Estimates, from a fitted model

Columns: ML-estimated band gap [electron-volts]; ML-estimated formation enthalpy [eV/atom]
KInTeWO6: 3.53, -1.83
Li8 N2 S1 (I4₁md): 2.83, -0.73
BaYAgSe₀.₉S₂.₁ (Cmcm): 2.43, -1.86
Mg₀.₉₁Sr₀.₀₉S: 4.81, -1.79
Sr₂Hf₁.₁₉Ti₀.₈₁O₆: 3.60, -3.59
In₂Al₀.₉Ga₀.₁P₃: 2.10, -0.47
Na2 S7 Zn6: 3.39, -1.07
Sr1.9Ca0.1NiWO6: 3.16, -2.63
Mo1 Na2 O6 Rh2: 1.18, -1.57
Be1 O4 Rh2: 2.17, -1.51
La₃InSi₀.₅S₄.₂Se₂.₈: 2.33, -1.83
LuTa0.5Sb0.5O4: 4.39, -3.10
O4 Sn2 Zr1: 2.32, -2.37
In2 O12 Te3: 3.04, -1.32
Ba1 In1 Na1 S3: 3.16, -1.53
KNaHgSe₀.₇S₁.₃: 2.01, -0.95